A fitted model's guesses for known or invented materials (not first-principles results):

Calculations on the HfGa3/indium phosphide (110) interface with ML-DFT (r2SCAN) yield an interface energy of 0.8 J/m².